- In2CuSe4 (space group I-42m, tetragonal): ML-r2SCAN+rVV10 single-crystal elastic constant C13 31 GPa
- Pd9Ni (space group P4/mmm, tetragonal): ML-r2SCAN cohesive energy 4.18 eV atom⁻¹
- PtPd2In8Sc5Mg6 (space group P3m1, trigonal): ML-r2SCAN reflectance at 633 nm 58.4 %
- SbP2O6F (space group C2/c, monoclinic), T = 300 K: ML-r2SCAN+U κL at 100 nm grain size 1.17 W/mK
- AlSb0.5As0.5/In0.1875Ga0.8125As0.625Sb0.375 heterojunction, strained to AlAs (001): ML-HSE06 + spin-orbit coupling predicted band gap of AlAs0.5Sb0.5 1.22 eV
- InHoBa2Se5 (space group P21/c, monoclinic): ML-r2SCAN+rVV10 (remark: 4f levels left out) predicted change in the smallest direct energy gap per unit volumetric strain 0.44 eV
- TlMnLa3S7 (space group P-4, tetragonal): ML-r2SCAN spin-wave bandwidth 13.4 meV
- RbCaV2O10F14 (space group Fdd2): ML-r2SCAN and r2SCAN+rVV10 ionic dielectric constant ε_ion 3.17
- RaSr2MnS4 (space group Cmcm): ML-r2SCAN+rVV10 shifted to the HSE06 gap direct absorption edge (α = 1 μm⁻¹) 3.38 eV
- Pd3Fe7 (space group C2/m, monoclinic): ML-r2SCAN lowest plasmon frequency 9.9 eV
- Al2Ru3Zr (space group P4/mmm, tetragonal): ML-r2SCAN minimum plasma frequency 5.14 eV
- SnCdSe2 (space group Pnma, orthorhombic): ML-r2SCAN+rVV10 net magnetic moment μ 0.000 Bohr magnetons per atom
- V4NbC2 (space group C2/m, monoclinic): ML-r2SCAN lowest unscreened intraband plasma energy over electric-field directions 3.38 eV
- Ti6MgCN3 (space group Cmcm, orthorhombic): ML-r2SCAN (remark: probably metallic, and in good metals electrons carry most of the heat) minimum lattice thermal conductivity κ_min 1.96 W/mK
- Ca4Ni3Zn (space group Pmm2): ML-r2SCAN width of the hyperbolic frequency range 0.000 eV
- Zr2Pd2AlSb (space group I-42d): ML-r2SCAN single-crystal elastic constant C33 197 GPa